Estimates, from a fitted model

For each compound: ML-estimated band gap [eV]; ML-estimated shear modulus μ [GPa]; ML-estimated highest phonon frequency [cm⁻¹]; ML-estimated room-temperature thermal conductivity [W/(m K)]
KNa0.7Ag0.3Te = 2.5, 10, 190, 0.76
Ca3Ni0.59Mn1.41Se6 = 1.2, 21, 270, 1.32
Eu0.99Ba0.01O = 1.1, 58, 220, 2.58
B2SiO5 = 8.8, 68, 1400, 10.1
Cd2TeICl = 2.4, 10, 230, 0.53
Cu2Sn0.47Si0.53S3 = 1.5, 30, 530, 1.50
EuSO5 = 3.1, 33, 1200, 4.47
Ba0.2Sr0.8H2 = 3.6, 24, 1100, 2.77
LiNiH2N3O7 (space group P21/c, no. 14) = 3.4, 16, 2400, 1.59
Rb2Hg2O3 = 2.8, 10, 690, 1.23
YC(TiO3)2 = 2.8, 58, 1300, 2.91
RbMn2Br5 = 4.3, 6.4, 220, 0.88
PbBr2F2 = 2.7, 10, 410, 0.66
Hf0.8Si0.2S2 = 2.2, 28, 510, 1.92
Lu3Fe3TcBi3O17 = 1.9, 44, 810, 1.82
H4Mo2SiO10 = 3.7, 21, 2400, 2.06
CsNaS0.95Se0.05 = 3.2, 12, 230, 0.85
Cs2NaGdI6 (space group P21/c, no. 14) = 3.4, 6.4, 160, 0.51
RbCuZrO3 (space group Pnma, no. 62) = 3.0, 30, 770, 1.63
K2Zn2.4Sn0.6C3O9F2 = 5.1, 28, 1500, 1.45
Cs0.4Tl1.6TeCl6 = 2.7, 7.5, 300, 0.389
Gd3InCoS7 = 1.6, 30, 380, 1.13
Rb3Ga4Bi9Te21 = 0.42, 14, 190, 0.456
K4Zn3Ta4H18O24 = 4.5, 20, 2800, 1.11
Ba2Be2Ge3O10 = 5.2, 47, 980, 2.69
Sn0.18Pb0.82Se = 0.05, 26, 51, 1.23
TlSb2S4Cl = 1.9, 12, 360, 0.71
Ga1.95Si0.05O3 = 5.1, 79, 830, 8.7
PbClI = 3.1, 10, 190, 0.500
Nd6W2Se3O24 = 3.9, 49, 900, 2.01
K1.96Cs0.04Hg3Si2S8 = 2.9, 13, 570, 0.57
CuGa0.95In0.05O2 = 2.5, 61, 740, 5.5